ML estimates for real and hypothetical materials (not first-principles results)

| crystal | symmetry | method | bulk modulus [GPa] |
|---|---|---|---|
| SnRbPO$_4$ | P2$_1$/m | ML-r2SCAN | 19.9 |
| AlZnGa9Pd | P-62m | ML-r2SCAN | 73 |